Surrogate-model predictions

monoclinic ZrO2 in P21/c, Li on Zr's site next to interstitial Cu by surrogate HSE06 hybrid DFT -> pair binding energy (isolated defects minus complex) for Li_Zr′′′ + Cu_i^• → (Li_Zr-Cu_i)′′ 1.66 eV
bixbyite indium oxide, tellurium–carbon complex (Te_O–C_O) by estimated HSE06 hybrid DFT -> pair binding energy (isolated defects minus complex) for Fermi level in the middle of the gap 0.47 eV
sphalerite zinc telluride, antimony–fluorine complex (Sb_Zn–F_Te) by surrogate HSE06 hybrid DFT -> pair binding energy (isolated defects minus complex) for Fermi level at the valence band maximum 0.28 eV
zinc-blende GaAs in F-43m, N on As's site next to Nb on Ga's site by ML-estimated HSE06 hybrid DFT -> pair binding energy (isolated defects minus complex) for N_As^× + Nb_Ga^• → (N_As-Nb_Ga)^• 0.21 eV
cubic boron nitride, chlorine–cadmium complex (Cl_N–Cd_B) by surrogate HSE06 hybrid DFT -> pair binding energy (isolated defects minus complex) for neutral pair from neutral constituents 5.5 eV
wurtzite aluminum nitride, tin–sulfur complex (Sn_Al–S_N) by ML-predicted HSE06 hybrid DFT -> pair binding energy (isolated defects minus complex) for S_N^• + Sn_Al^• → (S_N-Sn_Al)^•• -0.8 eV
alpha-alumina, titanium–lithium complex (Ti_Al–Li_Al) by ML-predicted HSE06 hybrid DFT -> pair binding energy (isolated defects minus complex) for Li_Al′′ + Ti_Al^• → (Li_Al-Ti_Al)′ 1.31 eV
α-quartz germanium dioxide in P3121, No. 152, Pd_i diffusion, +1 charge state by estimated r2SCAN meta-GGA -> migration barrier 0.49 eV